All values below are estimates from a machine-learned model of what the named method would give, not calculations or measurements. Some random noise has been added.

For reference, the ML-predicted r2SCAN+rVV10 relaxed work of adhesion for the Cu3Au(111)/Co-terminated cobalt monosilicide (111) interface after the addition of 13.1 atoms of N per square nanometre (remark: this method has passed no lab check, and failed one on pairs that react) is 1.3 J m-2.
For the bismuth(0001)/ditantalum silicide (101) interface with S at a coverage of 1.14 ML (remark: not checked against measurements), the relaxed work of separation (impurity left on the energetically preferred surface) expected from ML-predicted r2SCAN is 0.3 J m-2.
Here the work of separation for lithium fluoride (110) coated with rhodium(111), with Si at a dose of 3.8e14 cm^-2 at the boundary (remark: not checked against measurements) is given by ML-predicted r2SCAN as about 0.6 J m-2.
The ML-predicted r2SCAN+rVV10 result for the work of separation of N-terminated ε-TaN-type tantalum nitride (11-21) coated with sodium(110), with P impurities at 3.8e14 cm⁻² at the boundary (remark: this method has passed no lab check, and failed one on pairs that react) is 1.5 J m-2.
Modelling the barium(110)-on-vanadium carbide (110) interface carrying 5.5e14 Al atoms per square centimetre (remark: not checked against measurements) with ML-predicted r2SCAN, one finds that the relaxed separation energy per unit area is 1.9 J m-2.
The ML-predicted r2SCAN result for the impurity-modified work of separation of indium(101) on vanadium monoboride (111) with Zr at 6.9 atoms per nm² trapped beneath the film (remark: not checked against measurements) is 2.4 J m-2.
Q: What is the ML-predicted r2SCAN+rVV10 work of separation (relaxed separated slabs minus the joined interface, per unit area, with the impurity on its preferred side) for the platinum(001)/lanthanum oxyorthosilicate (100) interface after the addition of 2.9 F atoms per square nanometre (remark: this method failed a lab check: a work of adhesion's change between two substrates)? A: 1.1 J m-2.
The relaxed interfacial work of separation that ML-predicted r2SCAN assigns to molybdenum(110) on Mo-terminated strontium molybdate(IV) (001) with 12.7 atoms/nm² of Cl where the two meet (remark: not checked against measurements) is about 1.42 J m-2.
For the antimony(0001)/titanium monosilicide (210) boundary decorated with 6.2e14 F atoms per square centimetre (remark: this method has passed no lab check, and failed one on pairs that react), the relaxed work of separation (cost per unit area of detaching the film, with the impurity on the more favourable face) at the ML-predicted r2SCAN+rVV10 level of theory is 0.55 J m-2.
In the case of the palladium(111)/zinc oxide (11-20) interface after the addition of 12.6 O atoms per square nanometre (remark: not checked against measurements), the relaxed adhesion energy (work per area to split the interface, minimized over which surface keeps the impurity) from ML-predicted r2SCAN is 0.8 J m-2.
The relaxed separation energy per unit area that ML-predicted r2SCAN+rVV10 assigns to a layer of ruthenium aluminide (110) on a substrate of niobium monoboride (111) with 2/3 ML of S sandwiched between them (remark: this method has passed no lab check, and failed one on pairs that react) is about 1.5 J m-2.
For cobalt aluminide (110) deposited over Si at an areal density of 5.2 nm^-2 on WSi-terminated pentatungsten trisilicide (110) (remark: not checked against measurements), the relaxed separation work expected from ML-predicted r2SCAN is 2.4 J m-2.
For cobalt aluminide (110) on magnesium oxide (001) with O at an areal density of 11.4 nm^-2 between them (remark: this method failed a lab check: a work of adhesion's change between two substrates), the impurity-modified work of separation expected from ML-predicted r2SCAN+rVV10 is 1.6 J m-2.
